Values estimated by a neural network for materials that may not exist

tetragonal CdSnAs₂(110)/cubic CoAl(100)
functional: ML-r²SCAN+rVV10
remark: this method failed a lab check
work of separation: 3.30 J/m²

cubic Na₂Se(110)/tetragonal Ba₂ZrO₄(001)
functional: ML-r²SCAN+rVV10
remark: this method failed a lab check
work of separation: 0.55 J/m²

cubic OsSi(100)/cubic ZnS(110)
functional: ML-r²SCAN+rVV10
remark: this method failed a lab check
work of separation: 1.33 J/m²

cubic InP(100)/tetragonal TiGa₃(101)
functional: ML-r²SCAN+rVV10
remark: this method failed a lab check
work of separation: 2.52 J/m²

trigonal La₂O₃(01-11)/cubic Ge(111)
functional: ML-r²SCAN+rVV10
remark: this method failed a lab check
work of separation: 1.15 J/m²

fluorite-type DyH₂(110)/monoclinic Nb₆C₅(110)
functional: ML-r²SCAN+rVV10
remark: this method failed a lab check
work of separation: 2.82 J/m²

P63/mmc Ti2GaC(0001) on P63mc AlN(11-20), fit 2
functional: ML-r²SCAN+rVV10
remark: this method failed a lab check
work of separation: 3.09 J/m²

Pm-3m MgPd(111) on F-43m CdSe(100)
functional: ML-r²SCAN+rVV10
remark: this method failed a lab check
work of separation: 1.64 J/m²

hexagonal PtSb(10-10)/hexagonal V₂AlC(0001)
functional: ML-r²SCAN+rVV10
remark: this method failed a lab check
work of separation: 3.21 J/m²

Pm-3m TiIr3(100) on P63mc ZnO(10-10), fit 2
functional: ML-r²SCAN+rVV10
remark: this method failed a lab check
work of separation: 2.62 J/m²

tetragonal XeIF₇(001)/hexagonal Nb₃Te₄(10-10)
functional: ML-r²SCAN+rVV10
remark: this method failed a lab check
work of separation: 2.40 J/m²

body-centered cubic Li(110)/orthorhombic CsPbBr₃(010)
functional: ML-r²SCAN+rVV10
remark: this method failed a lab check
work of separation: 1.10 J/m²

monoclinic ScNbO₄(010)/orthorhombic PtGe₂(010)
functional: ML-r²SCAN+rVV10
remark: this method failed a lab check
work of separation: 0.85 J/m²

C49 ZrSi₂(001)/tetragonal AgAlS₂(110)
functional: ML-r²SCAN+rVV10
remark: this method failed a lab check
work of separation: 1.08 J/m²

tetragonal LaOBr(001)/fcc Cu(110), fit 4
functional: ML-r²SCAN+rVV10
remark: this method failed a lab check
work of separation: 0.61 J/m²

Pnma Pt2Ge3(001) on Pm-3n V3Si(100)
functional: ML-r²SCAN+rVV10
remark: this method failed a lab check
work of separation: 3.47 J/m²